| compound | space group | case | method | remark | (+/0) CTL above the VBM [eV] |
|---|---|---|---|---|---|
| AlGa7O12 | R-3 | vanadium substituting for Al | ML-DFT-HSE06 | further charges may be stable | 2.7 |
| Zn6ZrMg4S12 | C2/m | Zr on the Mg site (Zr_{Mg}) | ML-r2SCAN with HSE06 band edges | further charges may be stable | 2.1 |
| P-MoCu2S4 | - | O substituting for S (O_{S}) | ML-DFT-HSE06 | further charges may be stable | 0.0 |
| Ba5N4 | Cmce | missing N atom (v_{N}) | ML-r2SCAN+rVV10 with HSE06 band edges | further charges may be stable | 1.1 |